Estimates, from a fitted model

For each compound: ML-estimated band gap [eV]; ML-estimated static relative permittivity
Cu0.272Li0.408Ag0.3InTe2: 1.06 11
BiOBr0.7I0.3: 1.98 40
Gd9Ge2Pb6BrO29: 2.91 21
Hg4Ti3Te9Br2: 0.95 31
Ba4LiAl2In8Br3O18: 3.33 13
InSb0.98As0.02: 0.17 17
C2/m TaTe6P2: 0.47 23
I-4 Cu2Zn0.87Cd0.13SnS4: 1.49 11
TiGe0.9Sb0.1Ru2: 0.23 47
Cu1.6Ni0.4O: 2.32 8
AgCdGaS3: 2.41 9
Fm-3m Sr3CrO6: 1.35 13
La1.4Tb0.6ZnIrS6: 1.56 15
CuAs3: 0.85 16
P-31c BaSnSO6: 4.94 9
La3Mo(IO2)3: 2.49 15
ZnAlAsTe: 2.17 11
SrCl1.2I0.8: 6.09 8
O5PdPr2Sr: 2.42 23
Sn0.55Ge0.45Se: 0.96 25
S3SbTl: 1.66 36
LiAl0.15Ga0.85S2: 4.02 7.6
Rb2CdCl2Br2: 4.31 7.1
Rb3ClO3: 3.75 6.2
Cs4Hg0.8Na0.2Se4HO0.5: 1.68 9
Bi1.48Sb0.52Te3: 0.15 150
Tb0.4Pr0.6H2Br: 2.85 13
Ca3Ti2O5Br4: 3.32 13
TeAgAsO5: 3.37 12
CdCu0.1Ag0.9AsS3: 2.02 13
Ba5Zn(In2Se5)3: 2.20 13
F-43m Zn0.96Mn0.04S: 3.56 9